Q: What does ML-r2SCAN+rVV10 shifted to the HSE06 gap give for Li3LaY2Se6 (space group C2/m)?
A: The direct absorption at 589 nm is 0.0 per μm.

Task: estimate the ML-r2SCAN shifted to the HSE06 gap result for Zn₂C₃P₃H₃I₂ (space group Cmc2₁).
Answer: direct absorption at 589 nm 0.0 per μm

Q: What does ML-r2SCAN+rVV10 shifted to the HSE06 gap give for Rb2HfI2Br4 (space group I4/mmm)?
A: The direct absorption at 589 nm is 0.0 per μm.

Task: estimate the ML-r2SCAN shifted to the HSE06 gap result for PbO(SO3) (space group Ima2).
Answer: direct absorption at 589 nm 0.0 per μm

Task: estimate the ML-r2SCAN+rVV10 shifted to the HSE06 gap result for InGaCdTe₂Se₂ (space group C2).
Answer: direct absorption at 589 nm 2.4 per μm

Q: What does ML-r2SCAN+U shifted to the HSE06 gap give for AlFe₂F₈ (space group P2₁/c)?
A: The direct absorption at 589 nm is 0.0 per μm.

Q: What does ML-r2SCAN+rVV10 shifted to the HSE06 gap give for C₇H₅FSe₂ (space group P2₁)?
A: The direct absorption at 589 nm is 0.0 per μm.

Q: What does ML-r2SCAN shifted to the HSE06 gap give for YMoO4 (space group Pbam)?
A: The direct absorption at 589 nm is 1.4 per μm.

Q: What does ML-r2SCAN shifted to the HSE06 gap give for TaMgSbO₆ (space group P31m)?
A: The direct absorption at 589 nm is 0.0 per μm.

Task: estimate the ML-r2SCAN shifted to the HSE06 gap result for Ta₂RaF₁₂ (space group P1).
Answer: direct absorption at 589 nm 0.0 per μm

Task: estimate the ML-r2SCAN+rVV10 shifted to the HSE06 gap result for Sr6Zn3Sb3P2N (space group P-1).
Answer: direct absorption at 589 nm 7.9 per μm

Q: What does ML-r2SCAN+rVV10 shifted to the HSE06 gap give for NaC₆OF₅ (space group P-1)?
A: The direct absorption at 589 nm is 0.0 per μm.

Task: estimate the ML-r2SCAN+rVV10 shifted to the HSE06 gap result for PuCuCl₆ (space group C2/m).
Answer: direct absorption at 589 nm 0.0 per μm

Q: What does ML-r2SCAN shifted to the HSE06 gap give for ordered DyI₁.₈Cl₁.₂O₉ (space group P2₁/c)?
A: The direct absorption at 589 nm is 0.0 per μm.

Task: estimate the ML-r2SCAN shifted to the HSE06 gap result for SnAl₂Zn₂S₆ (space group Cmmm).
Answer: direct absorption at 589 nm 0.0 per μm

Task: estimate the ML-r2SCAN+U shifted to the HSE06 gap result for CaTiNbP₃O₁₂ (space group R3c).
Answer: direct absorption at 589 nm 0.8 per μm

Q: What does ML-r2SCAN shifted to the HSE06 gap give for EuNaFr₂Br₆ (space group Fm-3m)?
A: The direct absorption at 589 nm is 7.0 per μm.

Task: estimate the ML-r2SCAN+U shifted to the HSE06 gap result for NbUBaO₆ (space group P-31c).
Answer: direct absorption at 589 nm 0.0 per μm

Q: What does ML-r2SCAN+rVV10 shifted to the HSE06 gap give for SrN₂H₆F₂ (space group C2/m)?
A: The direct absorption at 589 nm is 0.0 per μm.

Q: What does ML-r2SCAN shifted to the HSE06 gap give for ordered K₀.₅Rb₁.₅CuHgF₇ (space group P1)?
A: The direct absorption at 589 nm is 0.0 per μm.

Task: estimate the ML-r2SCAN+U shifted to the HSE06 gap result for Cr₃CsO₉ (space group C2/m).
Answer: direct absorption at 589 nm 0.0 per μm

Task: estimate the ML-r2SCAN+rVV10 shifted to the HSE06 gap result for Sr₂Ca₈H₁₃C₁₂ClO₁₂ (space group P2/c).
Answer: direct absorption at 589 nm 0.0 per μm

Task: estimate the ML-r2SCAN shifted to the HSE06 gap result for ReZr₆O₁₂ (space group P1).
Answer: direct absorption at 589 nm 11.3 per μm

Task: estimate the ML-r2SCAN+rVV10 shifted to the HSE06 gap result for Te₄H₈ZnNO₂S (space group P2₁2₁2₁).
Answer: direct absorption at 589 nm 0.3 per μm